orthorhombic PtGe2 (110) contact to rhombohedral LaAlO3 (10-14), lattice match 3
functional: ML-r2SCAN+rVV10 with HSE06 band edges
remark: this method failed a lab check
electron injection barrier: 1.5 eV

cubic Ir (100) contact to hexagonal CaAgAs (10-10)
functional: ML-r2SCAN+rVV10 with HSE06 band edges
remark: this method failed a lab check
electron injection barrier: 0.0 eV

cubic NdSe (100) contact to orthorhombic OsAs2 (101)
functional: ML-r2SCAN+rVV10 with HSE06 band edges
remark: this method failed a lab check; 4f levels left out
electron injection barrier: 0.9 eV

cubic FeNi3 (110) contact to cubic PbSe (100)
functional: ML-r2SCAN+rVV10 with HSE06 band edges
remark: this method failed a lab check
electron injection barrier: -0.2 eV

cubic Fe (110) contact to hexagonal WSe2 (0001)
functional: ML-r2SCAN+rVV10 with HSE06 band edges
remark: this method failed a lab check
electron injection barrier: 0.6 eV

P6/mmm NbB2(11-20) on I-42d CuAlTe2(001)
functional: ML-r2SCAN+rVV10 with HSE06 band edges
remark: this method failed a lab check
electron injection barrier: 1.7 eV

cubic Na (111) contact to rhombohedral AlF3 (0001), lattice match 2
functional: ML-r2SCAN+rVV10 with HSE06 band edges
remark: this method failed a lab check
electron injection barrier: 1.9 eV

Fd-3m YPt2(111) on R-3c Al2O3(0001), fit 2
functional: ML-r2SCAN+rVV10 with HSE06 band edges
remark: this method failed a lab check
electron injection barrier: 3.5 eV

Fm-3m Ag(100) on Pnma Sn2S3(001)
functional: ML-r2SCAN+rVV10 with HSE06 band edges
remark: this method failed a lab check
electron injection barrier: 0.3 eV

monoclinic TaAs2 (20-1) contact to orthorhombic Cu2HgSiS4 (010)
functional: ML-r2SCAN+rVV10 with HSE06 band edges
remark: this method failed a lab check
electron injection barrier: 0.6 eV

cubic ZrC (100) contact to orthorhombic InOF (100)
functional: ML-r2SCAN+rVV10 with HSE06 band edges
remark: this method failed a lab check
electron injection barrier: -0.2 eV

cubic TaIr3 (111) contact to hexagonal LiNbO2 (0001)
functional: ML-r2SCAN+rVV10 with HSE06 band edges
remark: this method failed a lab check
electron injection barrier: 2.3 eV

I4/mmm La2BiO2(101) on I4/mmm SrO2(001)
functional: ML-r2SCAN+rVV10 with HSE06 band edges
remark: this method failed a lab check
electron injection barrier: 2.1 eV

cubic SrPd2 (100) contact to tetragonal CaMoO4 (001)
functional: ML-r2SCAN+rVV10 with HSE06 band edges
remark: this method failed a lab check
electron injection barrier: 0.4 eV

P63/mcm Zr5Si3(0001) on Fm-3m CaF2(111)
functional: ML-r2SCAN+rVV10 with HSE06 band edges
remark: this method failed a lab check
electron injection barrier: 2.1 eV

hexagonal MoC (10-10) contact to cubic Mg3P2 (110)
functional: ML-r2SCAN+rVV10 with HSE06 band edges
remark: this method failed a lab check
electron injection barrier: 0.3 eV

cubic HfRu (100) contact to cubic CdF2 (111), lattice match 3
functional: ML-r2SCAN+rVV10 with HSE06 band edges
remark: this method failed a lab check
electron injection barrier: 0.1 eV

cubic ScPd3 (111) contact to cubic K2Te (110), lattice match 2
functional: ML-r2SCAN+rVV10 with HSE06 band edges
remark: this method failed a lab check
electron injection barrier: 0.6 eV

I4/mmm NbPd3(001) on R-3m KNdS2(10-14)
functional: ML-r2SCAN+rVV10 with HSE06 band edges
remark: this method failed a lab check; 4f levels left out
electron injection barrier: 0.5 eV

P63/mmc Nb2GaC(10-10) on P42/mnm GeO2(110)
functional: ML-r2SCAN+rVV10 with HSE06 band edges
remark: this method failed a lab check
electron injection barrier: 0.1 eV

tetragonal ZrH2 (101) contact to cubic Ca4Al6O13 (100)
functional: ML-r2SCAN+rVV10 with HSE06 band edges
remark: this method failed a lab check
electron injection barrier: 1.2 eV

rhombohedral PdCoO2 (01-12) contact to rhombohedral NaInSe2 (01-12)
functional: ML-r2SCAN+rVV10 with HSE06 band edges
remark: this method failed a lab check
electron injection barrier: 0.2 eV

tetragonal MnAl (001) contact to tetragonal InGaP2 (001) [zincblende (100)]
functional: ML-r2SCAN+rVV10 with HSE06 band edges
remark: this method failed a lab check
electron injection barrier: 0.9 eV

Pm-3m ZrRu(110) on P63/mmc Al5C3N(0001)
functional: ML-r2SCAN+rVV10 with HSE06 band edges
remark: this method failed a lab check
electron injection barrier: 0.5 eV

P63/mmc Nb2GaC(0001) on P4/nmm SnO(001)
functional: ML-r2SCAN+rVV10 with HSE06 band edges
remark: this method failed a lab check
electron injection barrier: -0.1 eV

Fm-3m PtSn2(110) on R-3m B6As(10-11)
functional: ML-r2SCAN+rVV10 with HSE06 band edges
remark: this method failed a lab check
electron injection barrier: 1.7 eV

monoclinic Co2Al9 (101) contact to cubic SrF2 (111)
functional: ML-r2SCAN+rVV10 with HSE06 band edges
remark: this method failed a lab check
electron injection barrier: 2.2 eV

cubic LaRh2 (111) contact to rhombohedral LiRhO2 (10-14)
functional: ML-r2SCAN+rVV10 with HSE06 band edges
remark: this method failed a lab check
electron injection barrier: 1.6 eV

tetragonal PaAs2 (001) contact to hexagonal ZnO (10-10)
functional: ML-r2SCAN+rVV10 with HSE06 band edges
remark: this method failed a lab check
electron injection barrier: 0.0 eV

cubic NiAl (111) contact to cubic K2S (111)
functional: ML-r2SCAN+rVV10 with HSE06 band edges
remark: this method failed a lab check
electron injection barrier: 0.6 eV

tetragonal ZrSiS (001) contact to trigonal CaMg2As2 (0001)
functional: ML-r2SCAN+rVV10 with HSE06 band edges
remark: this method failed a lab check
electron injection barrier: 1.9 eV

cubic Cu15Si4 (100) contact to orthorhombic GeAsSe (001)
functional: ML-r2SCAN+rVV10 with HSE06 band edges
remark: this method failed a lab check
electron injection barrier: 0.9 eV